Machine-learning estimates, not calculations

{"compound": "TiN (001)/YAlO3 (100) (orthorhombic perovskite structure) interface", "method": "estimated r2SCAN+rVV10", "remark": "this method failed a lab check: a work of adhesion's change between two substrates", "ideal work of separation (W_sep) [J/m^2]": 1.4}
{"compound": "Cd (0001)/Zr-terminated CaZrO3 (010) (orthorhombic perovskite structure) interface", "method": "estimated r2SCAN+rVV10", "remark": "this method failed a lab check: a work of adhesion's change between two substrates", "ideal work of separation (W_sep) [J/m^2]": 0.68}
{"compound": "hexagonal Zr (0001)/perovskite GdScO3 (001) stack", "method": "estimated r2SCAN+rVV10", "remark": "this method failed a lab check: work of separation", "separation work [J/m^2]": 2.49}
{"compound": "rhombohedral LaAlO3 (11-20)/cubic MgS (100) stack", "method": "estimated r2SCAN+rVV10", "separation work [J/m^2]": 0.86}
{"compound": "tetragonal TaO2 (110)/bcc W (110) stack", "method": "estimated r2SCAN+rVV10", "separation work [J/m^2]": 2.87}
{"compound": "hexagonal Ti5Si3 (0001)/rhombohedral NdAlO3 (01-12) stack", "method": "estimated r2SCAN+rVV10", "remark": "this method failed a lab check: work of separation", "separation work [J/m^2]": 2.14}
{"compound": "fcc Th (110)/bcc Nb (110) stack", "method": "estimated r2SCAN+rVV10", "separation work [J/m^2]": 2.85}
{"compound": "Pu2C3-type Y2C3 (110)/hexagonal NbN (10-11) stack", "method": "estimated r2SCAN+rVV10", "separation work [J/m^2]": 2.83}
{"compound": "P63/mmc Ru(10-10) on Im-3m Na(110)", "method": "estimated r2SCAN+rVV10", "separation work [J/m^2]": 1.8}
{"compound": "Fm-3m Na2Se(111) on F-43m ZnSe(111)A", "method": "estimated r2SCAN+rVV10", "separation work [J/m^2]": 0.52}
{"compound": "Fm-3m Co(111) on P42/m PdS(101)", "method": "estimated r2SCAN+rVV10", "remark": "this method failed a lab check: work of separation", "separation work [J/m^2]": 2.3}
{"compound": "I4/mmm VNi3(001) on I4/mmm Mn2Au(110)", "method": "estimated r2SCAN+rVV10", "separation work [J/m^2]": 3.98}
{"compound": "fcc Al (111)/trigonal GeO2 (10-10) stack", "method": "estimated r2SCAN+rVV10", "remark": "this method failed a lab check: work of separation", "separation work [J/m^2]": 2.57}
{"compound": "Cu3Au-type PaIr3 (110)/α-Nd2S3 (101) stack", "method": "estimated r2SCAN+rVV10", "remark": "this method failed a lab check: work of separation", "separation work [J/m^2]": 2.15}
{"compound": "anti-ThCr2Si2-type La2BiO2 (101)/trigonal CaZn2As2 (0001) stack", "method": "estimated r2SCAN+rVV10", "remark": "this method failed a lab check: work of separation", "separation work [J/m^2]": 0.95}
{"compound": "hexagonal YB2 (11-20)/cubic Ba3SnO (110) stack", "method": "estimated r2SCAN+rVV10", "separation work [J/m^2]": 1.22}
{"compound": "D022 NbGa3 (001)/tetragonal TiAl3 (101) stack", "method": "estimated r2SCAN+rVV10", "separation work [J/m^2]": 3.09}
{"compound": "orthorhombic YGe (111)/L12 NbIr3 (100) stack", "method": "estimated r2SCAN+rVV10", "separation work [J/m^2]": 4.21}
{"compound": "rutile IrO2 (100)/orthorhombic PtO2 (100) stack", "method": "estimated r2SCAN+rVV10", "remark": "this method failed a lab check: work of separation", "separation work [J/m^2]": 4.85}
{"compound": "orthorhombic Sr2Si (001)/orthorhombic TlF (100) stack", "method": "estimated r2SCAN+rVV10", "separation work [J/m^2]": 0.5}
{"compound": "Ir (111)/TeO2 (101) (paratellurite structure) interface", "method": "estimated r2SCAN+rVV10", "remark": "this method failed a lab check: a work of adhesion's change between two substrates", "ideal work of separation (W_sep) [J/m^2]": 0.87}
{"compound": "η′-Cu6Sn5 (001)/cubic LuMg (110) stack", "method": "estimated r2SCAN+rVV10", "separation work [J/m^2]": 2.59}
{"compound": "tetragonal BaNb4O6 (100)/TaN (10-10) (P-6m2) stack", "method": "estimated r2SCAN+rVV10", "separation work [J/m^2]": 3.64}
{"compound": "tetragonal BaSe3 (001)/rhombohedral BaSnF6 (10-10) stack", "method": "estimated r2SCAN+rVV10", "separation work [J/m^2]": 0.48}